crystal	symmetry	system	method	result
BiFe3O6	C2/c, monoclinic	(22-1) surface plane	ML-r²SCAN+rVV10	γ_surf 1.0 J m-2
Ba7LaRh3	R3m, rhombohedral	(11-20) surface plane	ML-r²SCAN+rVV10	E_vac − E_F 2.3 eV